Surrogate-model predictions for known or invented materials.

According to ML-r2SCAN shifted to the HSE06 gap, Mo2NiSrO8 [No. 119] has a real part of the refractive index for E ∥ c at 589 nm of 2.06.
At the ML-r2SCAN+rVV10 shifted to the HSE06 gap level, Li4Fr2SbAs [No. 59] shows a real part of the refractive index for E ∥ c at 589 nm of 3.18.